Surrogate-model predictions

| Formula | Method | Remark | Work of interfacial separation [J/m2] |
|---|---|---|---|
| Fm-3m ZrB12(110) on Fd-3m LuIr2(110) | surrogate r2SCAN+rVV10 | - | 4.89 |
| Ta₂N(0001) [P3̄1m]/HoTl(110) [Pm3̄m] junction | surrogate r2SCAN+rVV10 | - | 3.39 |
| In(101) [I4/mmm]/K₃Sb(0001) [P6₃/mmc] junction | surrogate r2SCAN+rVV10 | this method failed a lab check: work of separation | 0.75 |
| Fm-3m NdTe(100) on Ia-3 Lu2O3(100) | surrogate r2SCAN+rVV10 | this method failed a lab check: work of separation | 1.09 |
| YOF(0001) [R3̄m]/Al₄C₃(0001) [R3̄m] junction | surrogate r2SCAN+rVV10 | - | 0.49 |
| P63/mmc Ta2GaC(0001) on Im-3m Nb(110) | surrogate r2SCAN+rVV10 | - | 5.4 |
| Pm-3m Ti3AlC(100) on Fddd Ag2SO4(001) | surrogate r2SCAN+rVV10 | this method failed a lab check: work of separation | 2.32 |
| P4/mmm TiAl(101) on I4/mcm Ta2Si(101) | surrogate r2SCAN+rVV10 | - | 3.86 |
| Pm-3m ScF3(110) on R-3m CuCrO2(1-102) | surrogate r2SCAN+rVV10 | - | 0.88 |
| Fd-3m Bi2Sn2O7(110) on F-43m GaSb(110) | surrogate r2SCAN+rVV10 | - | 0.6 |
| R-3m Pt3Te4(0001) on Fm-3m K2SnCl6(100) | surrogate r2SCAN+rVV10 | this method failed a lab check: work of separation | 0.16 |
| Sr₂Si(100) [Pnma]/KLaTe₂(101̄4) [R3̄m] junction | surrogate r2SCAN+rVV10 | - | 0.68 |
| Cmcm TiSi2(001) on R-3m RbDyO2(10-11) | surrogate r2SCAN+rVV10 | this method failed a lab check: work of separation | 1.26 |
| SmRh(100) [Pm3̄m]/Sr₂SnS₄(100) [Ama2] junction | surrogate r2SCAN+rVV10 | this method failed a lab check: work of separation | 1.83 |
| P21/c Pd7Se2(100) on Pm-3m HoTl(111) | surrogate r2SCAN+rVV10 | - | 3.6 |
| TiAlN₂(001) [P4/mmm] [rock salt (100)]/NiAl(110) [Pm3̄m] junction | surrogate r2SCAN+rVV10 | - | 2.39 |
| ZrRh₃(111) [Pm3̄m]/Y₂C(0001) [R3̄m] junction | surrogate r2SCAN+rVV10 | - | 3.51 |
| Fm-3m Pb(100) on R-3c TeO3(01-12) | surrogate r2SCAN+rVV10 | this method failed a lab check: work of separation | 2.65 |
| AlAs(110) [F4̄3m]/PbClF(001) [P4/nmm] junction | surrogate r2SCAN+rVV10 | - | 0.28 |
| AgScSe₂(101̄0) [P3̄m1]/LuPO₄(100) [I4₁/amd] junction | surrogate r2SCAN+rVV10 | - | 0.47 |
| Ti(0001) [P6₃/mmc]/MnTiO₃(101̄4) [R3̄] junction | surrogate r2SCAN+rVV10 | this method failed a lab check: work of separation | 3.28 |
| I41md TaP(001) on P4/mmm CoPt(101) | surrogate r2SCAN+rVV10 | - | 5.09 |
| FeGa₃(101) [P4₂/mnm]/Zn₂SnO₄(010) [Imma] [spinel (110)] junction | surrogate r2SCAN+rVV10 | - | 3.13 |
| Au(110) [Fm3̄m]/Cu₃VSe₄(110) [P4̄3m] junction | surrogate r2SCAN+rVV10 | this method failed a lab check: work of separation | 1.15 |
| PtGe₂(110) [Pnnm]/ZrSiS(001) [P4/nmm] junction | surrogate r2SCAN+rVV10 | - | 0.54 |
| C2 Ni5Ge3(100) on P42/mnm Ti2N(110) | surrogate r2SCAN+rVV10 | - | 4.96 |
| NiB(110) [Cmcm]/Ge(111) [Fd3̄m] junction | surrogate r2SCAN+rVV10 | this method failed a lab check: work of separation | 2.35 |
| PtAl(100) [P2₁3]/Si(100) [Fd3̄m] junction | surrogate r2SCAN+rVV10 | this method failed a lab check: work of separation | 2.18 |
| TmIn₃(111) [Pm3̄m]/CoSi₂(111) [Fm3̄m] junction | surrogate r2SCAN+rVV10 | - | 2.35 |
| MgAg(100) [Pm3̄m]/TiAl₃(101) [I4/mmm] junction | surrogate r2SCAN+rVV10 | - | 2.53 |
| PdSi(101) [Pnma]/PbS(100) [Fm3̄m] junction | surrogate r2SCAN+rVV10 | this method failed a lab check: work of separation | 0.99 |
| I41/amd Sn(100) on F-43m TbNiSb(110) | surrogate r2SCAN+rVV10 | this method failed a lab check: work of separation | 1.46 |